Neural-network predictions for real and hypothetical materials (not simulated directly).

formula  space group  theory  result
Na6VAs14N27  P213  ML-r²SCAN  integrated molar absorption coefficient of the strongest IR band 8564 km/mol
Ca3Cr2O7  I4/mmm  ML-r2SCAN+U  logarithmic derivative of the magnetic moment with respect to volume 0.54